Estimated by a model fitted to DFT

Formula & Symmetry & Case & Method & Result \\
\hline
CaF2 & Fm-3m & interstitial tin diffusion, fluorite-type, charge +4 & ML-HSE06 & migration energy 2.57 eV \\
rhombohedral LaAlO3 & - & N_O-Si_La complex & ML-estimated HSE06 & binding energy when E_F lies at the conduction band's bottom 0.5 eV \\
hexagonal La2O3 & - & Cl on O's site next to Sc on La's site & ML-predicted HSE06 & binding energy for Cl_O(+3) + Sc_La(0) → Cl_O–Sc_La(+3) 0.87 eV \\
wurtzite BeO & - & Y_Be-Fe_i complex & surrogate HSE06 & stabilization energy of the pair in Y_Be(+1) + Fe_i(+1) → Y_Be–Fe_i(+2) -0.58 eV \\